Machine-learned estimates follow: all values approximate what the named method would give, and none is a calculation or measurement. Some random noise has been added.

At the ML-r2SCAN level, the relaxed separation energy per unit area for Cr(110) on Si2N2O(010) (sinoite structure) with 1.4e15 atoms/cm² of Si trapped beneath the film (remark: not checked against measurements) is 2.1 J/m2.
Based on ML-HSE06, the defect-defect binding energy for a complex of a single Se atom replacing O and an interstitial Au atom at nearest-neighbour separation in La2O3 (remark: all defects neutral) is estimated at 0.4 eV.
This section concerns Mn at a site normally held by Ga in the first coordination shell of one Zn atom in place of a host Ga atom in GaP (F-43m), whose neutral-state binding energy in ML-HSE06 is 0.2 eV.
The association energy (energy released on pairing, with all species neutral) obtained with ML-HSE06 for F occupying one O site paired with one La atom in place of a host Hf atom at nearest-neighbour distance in Hf0.5Zr0.5O2 in hafnia's polar orthorhombic form, with Hf and Zr in alternate (001) planes is 5.04 eV.
Within ML-r2SCAN, the relaxed separation work for an overlayer of In(101) on ScPO4(100) (zircon structure) with O impurities at 6.1e14 cm⁻² at the buried interface (remark: not checked against measurements) comes to 0.36 J/m2.
